Surrogate-model predictions

crystal & symmetry & system & functional & remark & transition level below conduction band (+3/+2) [eV] \\
\hline
β-Ga2O3 & C2/m & F on O's site next to interstitial Fe & ML-estimated HSE06 & shallow levels aren't counted & 2.5 \\